Estimates from a network trained on simulations for possibly hypothetical materials (not first-principles results).

| formula | space group | theory | result |
|---|---|---|---|
| BiMnSbO₄(14-50) | R-3, rhombohedral | ML-r2SCAN+U | surface formation energy 0.3 J/m^2 |
| PbCoCu₆S₈ | F-43m, cubic | ML-r2SCAN | predicted bandgap 0.0 eV |
| Sr₃Mn₃TeO₁₄P₂ | P321, trigonal | ML-r2SCAN+U | hole effective mass m_h* 10 m_0 |
| Ta₅HfN₃(112) | Cm, monoclinic | ML-r2SCAN | r²SCAN adsorption energy of H -1.3 eV |